formula	space group	theory	remark	predicted VBM–CBM gap [eV]
tetragonal ordered YSn1.5Ge1.5O6	I4_1/acd	ML-HSE06	-	2.8
triclinic beryllium hafnium tantalum selenide BeHf4Ta2Se12	P-1	ML-HSE06	-	0.0
tetragonal Cs4NaAlSe10S2	P-4m2	ML-HSE06	-	2.2
Ca16Pr31SbO64	Cm	ML-HSE06	4f levels left out	3.5
trigonal aluminum zirconium oxide AlZr2O5	P-3	ML-HSEsol	-	1.1
orthorhombic PuAgCl2F11	Pmmm	ML-HSE06	-	1.8
triclinic NiSb3(PO4)6	P1	ML-HSE06	-	2.3
monoclinic Al2Po3Sb3PdCl11	P2_1/c	ML-HSE06	-	1.7
rhombohedral rubidium yttrium oxide RbYO2	R-3m	ML-GW (G₀W₀@r2SCAN)	-	5.9
tetragonal lithium zinc aluminum oxide LiZn2AlO4	I-42m	ML-GW (G₀W₀@HSE06)	-	5.6
rhombohedral strontium plutonium oxide Sr3PuO6	R-3	ML-HSE06	-	2.8
Ga2PoS4	I4/m	ML-GW (G₀W₀@r2SCAN)	-	2.8